Surrogate-model predictions

P63/mmc Ti2AlN(0001) on R-3m B(10-11) by surrogate r2SCAN+rVV10 (remark: this method failed a lab check: work of separation) → W$_{sep}$ 5.63 J/m2